Estimated by a model fitted to DFT

HfSe2(0001) with an AuSn(10-11) overlayer by ML-estimated r2SCAN+rVV10 (remark: this method failed a lab check: work of separation) => work of separation 0.5 J/m²
P4/mmm MnIr(101) on P63/mmc Ti(10-10) by ML-estimated r2SCAN+rVV10 => work of separation 4.7 J/m²
TiH2(101) with a Ti(10-10) overlayer by ML-estimated r2SCAN+rVV10 => work of separation 3.2 J/m²
HfSe3(001) with a bcc W(111) overlayer by ML-estimated r2SCAN+rVV10 (remark: this method failed a lab check: work of separation) => work of separation 2.6 J/m²
CoSi(100) with a CuAl(11-2) overlayer by ML-estimated r2SCAN+rVV10 => work of separation 2.8 J/m²
Cu(111) with a Co2B(110) overlayer by ML-estimated r2SCAN+rVV10 => work of separation 3.9 J/m²
VTc(111) with a NbSi2(0001) overlayer by ML-estimated r2SCAN+rVV10 => work of separation 4.5 J/m²
I41/amd YVO4(100) on Cmcm CaPtO3(010) by ML-estimated r2SCAN+rVV10 => work of separation 1.1 J/m²
wurtzite CuI(10-10) with a RbDyS2(0001) overlayer by ML-estimated r2SCAN+rVV10 => work of separation 0.3 J/m²
P-62m Pt2Ge(10-11) on Pm-3m LuPd(110) by ML-estimated r2SCAN+rVV10 => work of separation 3.4 J/m²
Cu2O(110) with a hexagonal C(0001) overlayer by ML-estimated r2SCAN+rVV10 (remark: this method failed a lab check: work of separation) => work of separation 0.7 J/m²
hexagonal Si3N4(10-10) with a KErTe2(0001) overlayer by ML-estimated r2SCAN+rVV10 => work of separation 0.9 J/m²
Cu(001) on a NbO(110) (niobium monoxide type) substrate by ML-estimated r2SCAN+rVV10 (remark: this method has passed no lab check, and failed one on pairs that react) => work of separation 2.6 J/m²
Ni3B(010) with a V6C5(0001) overlayer by ML-estimated r2SCAN+rVV10 => work of separation 5.7 J/m²
SrN2O6(110) with a LaRu2(110) overlayer by ML-estimated r2SCAN+rVV10 (remark: this method failed a lab check: work of separation) => work of separation 2.5 J/m²
LaGa2(10-12) with a ThSe(100) overlayer by ML-estimated r2SCAN+rVV10 => work of separation 1.6 J/m²
Ti2O(01-11) with a LaMg2(111) overlayer by ML-estimated r2SCAN+rVV10 => work of separation 2.2 J/m²
Cr(110) on a NbSi2(11−21) (C40 type) substrate by ML-estimated r2SCAN+rVV10 (remark: this method has passed no lab check, and failed one on pairs that react) => work of separation 4 J/m²
Bi2Ru2O7(100) with a δ-NbN(100) overlayer by ML-estimated r2SCAN+rVV10 => work of separation 2.6 J/m²
Pnma NdBO3(101) on Pnma LaBO3(101) by ML-estimated r2SCAN+rVV10 => work of separation 1.7 J/m²
Fe(110) on an Al-terminated AlB2(0001) (aluminium diboride type) substrate by ML-estimated r2SCAN+rVV10 (remark: this method has passed no lab check, and failed one on pairs that react) => work of separation 4.4 J/m²
ScPO4(100) with an AgInS2(101) overlayer by ML-estimated r2SCAN+rVV10 => work of separation 0.4 J/m²
P42/mnm RuO2(100) on Fm-3m SnTe(100) by ML-estimated r2SCAN+rVV10 (remark: this method failed a lab check: work of separation) => work of separation 1.2 J/m²
Na(110) with a Nb3Au(110) overlayer by ML-estimated r2SCAN+rVV10 => work of separation 1.4 J/m²
Ba2BiSbO6(01-12) with an Ac(100) overlayer by ML-estimated r2SCAN+rVV10 (remark: this method failed a lab check: work of separation) => work of separation 1 J/m²
HfH2(112) with a Ti(10-10) overlayer by ML-estimated r2SCAN+rVV10 => work of separation 3.4 J/m²
RuO2(100) with a Ta2Si(211) overlayer by ML-estimated r2SCAN+rVV10 => work of separation 4.7 J/m²
InGaP2(001) [zincblende (100)] with a Bi2OS2(001) overlayer by ML-estimated r2SCAN+rVV10 => work of separation 0.6 J/m²
Nb(110) with a Nb2GaC(10-10) overlayer by ML-estimated r2SCAN+rVV10 => work of separation 2.8 J/m²
La(001) on a MgGa2O4(001) (spinel type) substrate by ML-estimated r2SCAN+rVV10 (remark: this method failed a lab check: a work of adhesion's change between two substrates) => work of separation 1.5 J/m²
Ag2ZnSiO4(010) with a ZrIr3(100) overlayer by ML-estimated r2SCAN+rVV10 (remark: this method failed a lab check: work of separation) => work of separation 2.8 J/m²
Ta(110) on a PtCoO2(11−20) (delafossite type) substrate by ML-estimated r2SCAN+rVV10 (remark: this method has passed no lab check, and failed one on pairs that react) => work of separation 4.4 J/m²